# ML estimates

Crystal, Theory, Remark, n-type Schottky barrier [eV]
film of aluminum (100) (Fm-3m) on silver gallium sulfide (110) (I-42d), ML-r²SCAN+rVV10 with HSE06 band edges, this method failed a lab check, 0.55